Estimated by a model fitted to DFT

{"formula": "wurtzite zinc(II) oxide", "case": "Mo_Zn-Na_Zn complex", "xc": "surrogate hybrid DFT (HSE06)", "remark": "shallow levels aren't counted", "(+/0) level relative to the valence band maximum [eV]": 2.32}
{"formula": "quartz (silicon dioxide)", "sg": "#154", "case": "H_i-Na_i complex", "xc": "estimated hybrid DFT (HSE06)", "remark": "shallow levels aren't counted", "(2+/0) level relative to the valence band maximum [eV]": 3.68}
{"formula": "4H-SiC", "sg": "P63mc", "case": "P on Si's site next to Te on Si's site", "xc": "surrogate hybrid DFT (HSE06)", "remark": "shallow levels aren't counted", "(3+/2+) level relative to the valence band maximum [eV]": 1.7}
{"formula": "wurtzite aluminum nitride", "sg": "#186", "case": "Be_i-C_i complex", "xc": "ML-hybrid DFT (HSE06)", "remark": "shallow levels aren't counted", "(4+/2+) level relative to the valence band maximum [eV]": 0.62}
{"formula": "baddeleyite-type hafnia", "case": "F_i-Ni_i complex", "xc": "ML-predicted hybrid DFT (HSE06)", "remark": "shallow levels aren't counted", "(2+/+) level relative to the valence band maximum [eV]": 1.23}
{"formula": "wurtzite GaN", "sg": "P63mc", "case": "In on Ga's site next to a vacancy of Ga", "xc": "surrogate hybrid DFT (HSE06)", "remark": "shallow levels aren't counted", "(2−/3−) level relative to the valence band maximum [eV]": 2.25}
{"formula": "α-aluminum oxide", "case": "Fe_Al-Li_Al complex", "xc": "ML-hybrid DFT (HSE06)", "remark": "shallow levels aren't counted", "(3+/2+) level relative to the valence band maximum [eV]": 0.08}
{"formula": "HfSiO4", "sg": "I41/amd", "case": "Zr on Hf's site next to Zr on Hf's site", "xc": "ML-hybrid DFT (HSE06)", "remark": "shallow levels aren't counted", "(−/2−) level relative to the valence band maximum [eV]": 6.35}